Read every value below as a machine-learned estimate of what the stated method would give, not as a calculation or measurement. Some random noise has been added.

We consider a film of Ru(0001) on tugarinovite-type MoO2(010) with 0.15 ML of H at the interface (remark: not checked against measurements), for which the ML-r2SCAN relaxed adhesion energy (work per area to split the interface, minimized over which surface keeps the impurity) is 1.0 J/m2.
Applied to FeB-type HfSi(210) coated with Nb(110), with F impurities at 8.5e14 cm⁻² at the boundary (remark: not checked against measurements), ML-r2SCAN gives the relaxed work of separation (cost per unit area of detaching the film, with the impurity on the more favourable face) as 0.99 J/m2.
The predicted relaxed separation energy per unit area for CoAl(110)/rhombohedral MoB2-type MoB2(01-12) with 10.8 atoms/nm² of Al between film and substrate (remark: this method has passed no lab check, and failed one on pairs that react), using ML-r2SCAN+rVV10, is 3.5 J/m2.
Turning to the interface between Bi(0001) and C49-type TiSi2(010) containing a sheet density of 1.2e15 N atoms per cm² (remark: this method has passed no lab check, and failed one on pairs that react), the ML-r2SCAN+rVV10 impurity-modified work of separation amounts to 0.4 J/m².
For the work of separation (relaxed separated slabs minus the joined interface, per unit area, with the impurity on its preferred side) for the Nb(110)/NbB(111) (CrB structure) interface after the addition of O at 0.69 monolayer coverage (remark: this method has passed no lab check, and failed one on pairs that react), the ML-r2SCAN+rVV10 value is 2.14 J/m².
